Estimates, from a fitted model

# ML-estimated band gap E_g [eV]
Ho<sub>0.7</sub>Gd<sub>0.3</sub>In<sub>3</sub>S<sub>6</sub> = 1.41
Na2CoGeS4 = 2.21
Fe<sub>0.9</sub>Sr<sub>0.1</sub>As<sub>2</sub> = 0.15
Cu<sub>0.401</sub>Ag<sub>0.6</sub>In<sub>4.386</sub>S<sub>8.613</sub> [P-42m] = 1.37
CoSr<sub>2</sub>B<sub>2</sub>O<sub>6</sub> = 3.67
Ca<sub>0.5</sub>Zn<sub>0.5</sub>MoO<sub>4</sub> = 3.84
SrBaCd<sub>0.25</sub>Mg<sub>0.75</sub>As<sub>2</sub> = 1.35
yttrium(III) selenide = 2.22
InAl<sub>2</sub>S<sub>4</sub> = 2.89
NaInS0.63Se1.37 = 2.59
ZnGdO<sub>2</sub> = 3.54
P<sub>4</sub>N<sub>4.6</sub>O<sub>0.24</sub>S<sub>0.24</sub> = 3.87
P2Se4.95S0.05 = 2.15
NaK<sub>2</sub>SbCl<sub>6</sub> = 3.21
NbP<sub>2</sub>C<sub>16</sub>H<sub>4</sub> [P2<sub>1</sub>/c] = 1.99
PSr2BiO6 = 3.52